monoclinic BaZn<sub>7</sub>Hg<sub>4</sub>F<sub>24</sub> (Pc) | ML-r2SCAN | electronic dielectric constant 2.81
triclinic Rb<sub>2</sub>TlAs<sub>2</sub>PO<sub>9</sub> (P-1) | ML-r2SCAN | high-frequency dielectric constant ε<sub>∞</sub> (r2SCAN) 2.72
Na3AgAu4F16 (I4/mcm) | ML-HSE06 | electronic dielectric constant 2.52
monoclinic Tl<sub>3</sub>InSb<sub>2</sub>Te<sub>2</sub>S<sub>4</sub> (C2/m) | ML-r2SCAN | electronic dielectric constant 14.3
orthorhombic Mg<sub>2</sub>NbO<sub>2</sub>(AsO<sub>4</sub>) (Cmc2<sub>1</sub>) | ML-HSE06, on the structure from r2SCAN | high-frequency dielectric constant (HSE06) 3.45
cubic RaNb<sub>2</sub>O<sub>6</sub> (Fd-3m) | ML-r2SCAN | electronic dielectric constant 5.23
Bi5P3S3 (P321) | ML-r2SCAN | high-frequency dielectric constant ε<sub>∞</sub> (r2SCAN) 19.9
monoclinic yttrium(III) sulfide (C2/m) | ML-r2SCAN | electronic dielectric constant 5.69
monoclinic MgCu(SeO<sub>3</sub>)<sub>2</sub> (C2/c) | ML-r2SCAN and HSE06 | electronic dielectric constant 3.40
trigonal CsMo<sub>3</sub>O<sub>8</sub> (P-3m1) | ML-HSE06 | electronic dielectric constant 3.72
monoclinic O<sub>41</sub>C<sub>39</sub> (Cm) | ML-r2SCAN | high-frequency dielectric constant ε<sub>∞</sub> (r2SCAN) 2.65
MgSc2O4 (Fd-3m) | ML-r2SCAN | high-frequency dielectric constant ε<sub>∞</sub> (r2SCAN) 3.72
Ba2CaWO6 (C2/m) | ML-r2SCAN | electronic dielectric constant 4.20
monoclinic HgScCrS<sub>4</sub> (Cm) | ML-HSE06 | electronic dielectric constant 7.35
monoclinic Zn<sub>2</sub>Ag<sub>2</sub>SeSF<sub>2</sub> (Cc) | ML-HSE06 | electronic dielectric constant 4.60
monoclinic sodium aurate (P2<sub>1</sub>/c) | ML-r2SCAN | high-frequency dielectric constant ε<sub>∞</sub> (r2SCAN) 4.84